Estimates from a network trained on simulations for possibly hypothetical materials (not calculations).

Within ML-r2SCAN+rVV10, amorphous Mg64Si36 oxynitride with 41% N (remark: a learned potential made the glass) is found to have a formation energy of -2.18 eV/atom.
Within ML-r2SCAN+rVV10, non-crystalline lead silicon tellurium oxide (Pb$_{0.42}$Si$_{0.3}$Te$_{0.28}$O$_{1.58}$) (remark: a learned potential made the glass) is found to have a formation energy of -1.83 eV/atom.